Formula; Symmetry; System; Functional; Remark; Result
Mn4Mo3; P2/m, monoclinic; -; ML-DFT (r2SCAN); -; predicted E_g 0.00 eV
60In2O3-25.6SiO2-14.4ZnO glass (mol%); -; -; ML-DFT (r2SCAN); a learned potential made the glass; zero-frequency dielectric constant 14.0
amorphous Si53Bi47 oxynitride with 20% N; -; -; ML-r2SCAN with HSE06's shift; "a learned potential made the glass; this method failed a lab check"; predicted optical band gap E_g from the Tauc plot 3.50 eV
F-43m ZnS(110) on a Fm-3m SrF2(110) substrate; -; -; ML-r2SCAN+rVV10 with HSE06 band edges; -; valence-band offset (ZnS minus SrF2) 4.25 eV
Y2Ni7Zn3; P2/m; (121) surface; ML-DFT (PBEsol); -; workfunction 4.14 eV
BiAlO3; P4_2nm, tetragonal; V(O) migration, ion charge: -2, path: the easiest; ML-HSE06 on a learned potential's paths; -; barrier height for migration 0.64 eV
Os(0001) bonded to CoSi2(111); -; -; ML-r2SCAN+rVV10; this method failed a lab check; ideal work of separation 4.35 J m⁻²
Fd-3m MgSc2S4(100) on a Fm-3m MgSe(100) substrate; -; -; ML-r2SCAN+rVV10 with HSE06 band edges; -; valence-band offset (MgSc2S4 minus MgSe) -1.18 eV
Ag2HgSiSe3S; Cm, monoclinic; point defect N(S); ML-DD-RSH-CAM; further charges may be stable; (0/-) defect level above the top of the valence band 0.31 eV
monolayer arsenene on NiSi2(110); -; -; ML-r2SCAN+rVV10 with HSE06 band edges; this method failed a lab check; n-type barrier height 0.68 eV
NiPd2Zn; I4/mmm, tetragonal; neutral point defect V(Pd), at the Pd-rich extreme; ML-DFT (r2SCAN); -; ΔE_f 1.41 eV
Sr0.5Ca0.5TiO3/PbHf0.75Ti0.25O3 on CaTiO3(001); -; -; an ML model of a dielectric-dependent hybrid + SOC; this method failed a lab check; conduction-band offset (PbHf0.75Ti0.25O3 minus Sr0.5Ca0.5TiO3) 0.17 eV
PH4SbAsO4F; Cc, monoclinic; -; ML-r2SCAN+rVV10; -; electron effective mass m* 1.72 m_0
In3AsSe6; P-1, triclinic; -; ML-r2SCAN+rVV10; -; G-modulus 12.5 GPa
ThWO4(IrO3); P2_1/c, monoclinic; -; ML-DFT (r2SCAN); without LO-TO splitting; highest phonon wavenumber at q = 0 (without LO–TO splitting) 931 cm-1
Pnma SrY2O4(001) on Ia-3 Lu2O3(110); -; -; ML-r2SCAN+rVV10 with HSE06 band edges; -; valence-band offset (SrY2O4 minus Lu2O3) 0.05 eV